Surrogate-model predictions

At the estimated r2SCAN+rVV10 level, VNi$_3$(112) on an Ag(111) substrate shows a work of separation W$_{sep}$ of 3.01 J m⁻². At the estimated r2SCAN+rVV10 level, Pm-3m RbCaF3(110) on Pnma CaTiO3(001) shows a work of separation W$_{sep}$ of 1.02 J m⁻².